Machine-learning estimates, not calculations

crystal & functional & remark & work of separation [J m-2] \\
\hline
Fd-3m ZrMo2(110) on Pnma ThSe2(101) & ML-estimated r2SCAN+rVV10 & this method failed a lab check: work of separation & 1.91 \\
Pm3̄m AuZn(100) on a C2/c Ta₂O₅(111) substrate & ML-estimated r2SCAN+rVV10 & this method failed a lab check: work of separation & 1.14 \\
P63/mmc Os(10-11) on P-62m CaAgAs(10-10) & ML-estimated r2SCAN+rVV10 & this method failed a lab check: work of separation & 3.03 \\
R3̄m RbYS₂(112̄0) on a P6₃/mmc GaS(0001) substrate & ML-estimated r2SCAN+rVV10 & - & 0.27 \\
Pm3̄m HfRu(110) on a Fm3̄m LiBr(100) substrate & ML-estimated r2SCAN+rVV10 & this method failed a lab check: work of separation & 0.55 \\
R3̄m RbTmS₂(101̄1) on a F4̄3m ThNiSn(110) substrate & ML-estimated r2SCAN+rVV10 & - & 1.23 \\
Fm3̄m LuS(100) on a P4̄3m Cu₃VSe₄(110) substrate & ML-estimated r2SCAN+rVV10 & this method failed a lab check: work of separation & 0.88 \\
Cmcm Ta3N5(001) on F-43m ScNiBi(110) & ML-estimated r2SCAN+rVV10 & - & 1.85 \\
Pm3̄m SrTiO₃(100) on a Cmc2₁ Cs₂Se₃(010) substrate & ML-estimated r2SCAN+rVV10 & - & 0.59 \\
P2₁/c MoO₂(101̄) on a Fm3̄m Al(111) substrate & ML-estimated r2SCAN+rVV10 & - & 2.68 \\
Fm3̄m Li₂Te(111) on a P4₂/mnm TiO₂(101) substrate & ML-estimated r2SCAN+rVV10 & - & 0.53 \\
I41/amd Sn(110) on P21/c Ag2SiS3(10-1) & ML-estimated r2SCAN+rVV10 & this method failed a lab check: work of separation & 0.54 \\
C2/m Ti₈Se₃(201̄) on a P6₃/mmc PtSn(101̄0) substrate & ML-estimated r2SCAN+rVV10 & - & 3.4 \\
P4₁2₁2 SiO₂(001) on a P6₃/mmc SrIn₂P₂(0001) substrate & ML-estimated r2SCAN+rVV10 & - & 1.51 \\
Fm3̄m HfC(100) on a Pm3̄m Sr₃SnO(100) substrate & ML-estimated r2SCAN+rVV10 & - & 1.31 \\
C2/m TaSb₂(001) on a Pnma BaI₂(001) substrate & ML-estimated r2SCAN+rVV10 & this method failed a lab check: work of separation & 0.81 \\
P4/mbm YB₄(001) on a Fm3̄m TaC(100) substrate & ML-estimated r2SCAN+rVV10 & - & 2.34 \\
Pm3̄m NdHg(111) on a Pa3̄ PdSb₂(100) substrate & ML-estimated r2SCAN+rVV10 & - & 1.95 \\
Fm3̄m Co₂MnSn(110) on an I4/mmm NbGa₃(101) substrate & ML-estimated r2SCAN+rVV10 & - & 3.1 \\
F4̄3m GaAs(110) on a P2₁/c Ca₃WO₆(101̄) substrate & ML-estimated r2SCAN+rVV10 & - & 0.99 \\
Ti-terminated CaTiO₃(010) (orthorhombic perovskite structure)–Cu₃Au(111) interface & ML-estimated r2SCAN+rVV10 & this method failed a lab check: a work of adhesion's change between two substrates & 0.99 \\
Cmc2₁ BaZnF₄(110) on a Pmc2₁ ScAlN₂(100) [wurtzite (11-20)] substrate & ML-estimated r2SCAN+rVV10 & - & 1.87 \\
Fd-3m PrPt2(100) on I41/a CaZnF4(001) & ML-estimated r2SCAN+rVV10 & this method failed a lab check: work of separation & 1.67 \\
P4/mmm MnGa(001) on a Pnma SnSe(100) substrate & ML-estimated r2SCAN+rVV10 & this method failed a lab check: work of separation & 1.56 \\
P6₃/mmc V₂AlC(0001) on a Fd3̄m MgSc₂S₄(110) substrate & ML-estimated r2SCAN+rVV10 & this method failed a lab check: work of separation & 2.01 \\
I4/m Ti₄O₅(101) on a Pm3̄m LiTl(110) substrate & ML-estimated r2SCAN+rVV10 & - & 1.91 \\
I4/m Hf5Te4(110) on I4/m CsAgO(110) & ML-estimated r2SCAN+rVV10 & this method failed a lab check: work of separation & 0.4 \\
Pm3̄n Mo₃Ga(111) on a Pnma Pt₂Ge₃(100) substrate & ML-estimated r2SCAN+rVV10 & - & 4.16 \\
Pmmn Ag₃Sn(001) on a P6/mmm LaCu₂(101̄0) substrate & ML-estimated r2SCAN+rVV10 & - & 2.18 \\
P6/mmm SrPd₅(0001) on an I4̄2d AgGaTe₂(110) substrate & ML-estimated r2SCAN+rVV10 & this method failed a lab check: work of separation & 1.98 \\
Fd-3m CoAl2O4(110) on P31c Si3N4(10-10) & ML-estimated r2SCAN+rVV10 & - & 3.4 \\
Ta-terminated Ta₂AlC(0001) (211 MAX structure)–Ca(111) interface & ML-estimated r2SCAN+rVV10 & this method has passed no lab check, and failed one on pairs that react & 2.3 \\